MgGaAlSe4 in I-4, No. 82; ML-r2SCAN+rVV10 and r2SCAN; largest thickness coupling k2 0.55 %
ScNpO3 in Pnma, No. 62; ML-r2SCAN; distance to the next conduction band of its spin 0.00 eV
La2SiGa in Cmm2; ML-r2SCAN; interband ε2 (1.25 eV) 20.2
ScZr5Al3 in P63/mcm; ML-r2SCAN; reflectance (650 nm) 51.0 %
Mg4MnTe5 in P3m1, No. 156; ML-r2SCAN and HSE06; size of hydrostatic d 0.44 pC/N
Ca2LaSbO6 (120) in Pm, No. 6, from the bulk band edges; ML-r2SCAN; electron affinity 1.53 eV
rock-salt HoAs(100) deposited on β-W(100); ML-r2SCAN+rVV10; shortest distance across 2.58 Å
Ba2CuO2Cl2 in I4/mmm, No. 139; ML-r2SCAN; distance to the next conduction band of its spin 3.41 eV